## C5H6N2S (C2/c), Ho on H's site
ML-r²SCAN with HSE06 band edges results
remark: further charges may be stable; 4f levels left out
(+1/0) charge transition level above the VBM: 2.04 eV

## orthorhombic MgSe2O5 (Pbcn, orthorhombic), Al-for-Mg substitution (Al_Mg)
ML-hybrid DFT (HSE06) results
remark: further charges may be stable
(+1/0) charge transition level above the VBM: 2.85 eV

## tetragonal In2BiSe4 (P4/nnc, tetragonal), F-for-Se substitution (F_Se)
ML-hybrid DFT (HSE06) results
remark: further charges may be stable
(+1/0) charge transition level above the VBM: 1.61 eV

## monoclinic CdMg5O6 (C2/m, monoclinic), Fe-for-Mg substitution (Fe_Mg)
ML-DD-RSH-CAM results
remark: further charges may be stable
(+1/0) charge transition level above the VBM: 4.02 eV

## orthorhombic WLu2O6 (P2_12_12_1, orthorhombic), interstitial H (H_i)
ML-DD-RSH-CAM results
remark: further charges may be stable
(+1/0) charge transition level above the VBM: 4.66 eV

## BeSiAsP (Cc), P vacancy
ML-DD-RSH-CAM results
remark: further charges may be stable
(+1/0) charge transition level above the VBM: 0.95 eV

## tetragonal Ta2O5 (P4_12_12, tetragonal), Ta vacancy (V_Ta)
ML-hybrid DFT (HSE06) results
remark: further charges may be stable
(+1/0) charge transition level above the VBM: 1.01 eV

## monoclinic TiAlScO5 (Cc, monoclinic), F-for-O substitution (F_O)
ML-r²SCAN with HSE06 band edges results
remark: further charges may be stable
(+1/0) charge transition level above the VBM: 3.95 eV